ML estimates for known or invented materials (not simulated directly).

[ML-DFT (r2SCAN)] Ir4 Si1 Zn3 (I4/mmm, no. 139): volume = 13 Å³ per atom
[ML-DFT (r2SCAN)] Ba1 Li2 Te2 (Pnma, no. 62): isochoric specific heat at 298 K = 0.28 J/(g K)
[ML-DFT (r2SCAN)] In3 La2 Ni2 Pd7 Sb2 (Amm2, no. 38): highest plasma frequency = 3.6 eV
[ML-DFT (r2SCAN)] Cu1 Ga1 Ge1 Sc1 (Pmmm, no. 47): width of hyperbolic range = 0.00 eV
[ML-r2SCAN+rVV10] Ba2RhZn (P63/mmc): interband ε2 (1.25 eV) = 15
[ML-DFT (r2SCAN)] Au1 C2 In1 Nb4 (P-6m2, no. 187): resistivity times mean free path = 19 ×10⁻¹⁶ Ω m²
[ML-r2SCAN+rVV10] P2_1/m ZrTe3(001)/Cmc2_1 ZrGeTe4(010) interface: shortest distance across = 3.6 Å
[ML-DFT (r2SCAN)] Ag2 As2 Ba1 (I4/mmm, no. 139): interband ε2 (0.5 eV) = 17